Estimates from a network trained on simulations for real and hypothetical materials (not calculations).

Compound, Symmetry, Method, Remark, Result
Pm-3m NiAl(110) on Fm-3m Rb2PbCl6(111), -, ML-r2SCAN+rVV10 with HSE06 band edges, this method failed a lab check, n-type SBH -0.3 eV
CsLi4ZrH9S9, #11, ML-r2SCAN+rVV10, -, mh 2.6 m_e
Hf2NiC, P21/m, ML-r2SCAN meta-GGA, without LO-TO splitting, top zone-centre optical mode 632 1/cm
interface between Ti2Ga3 and c-BN(110), -, ML-r2SCAN with HSE06 band edges, this method failed a lab check, n-type SBH 3.1 eV